## Na5Tb4Si4O16F [I-4], sodium–terbium anti-site defect pair, charge: 0
ML-r²SCAN results
antisite pair formation energy (nearby sites): 1.30 eV

## Mg3Be4ON4 [R-3m], nitrogen–beryllium anti-site defect pair, charge: 0
ML-r²SCAN results
antisite pair formation energy (nearby sites): 9.06 eV

## CsOH [Cmc21], cesium–hydrogen anti-site defect pair, charge: 0
ML-r²SCAN results
antisite pair formation energy (nearby sites): 2.84 eV

## YGeTe3 [C2/m], Y and Te on each other's sites, charge: 0
ML-r2SCAN+rVV10 results
antisite pair formation energy (nearby sites): 4.00 eV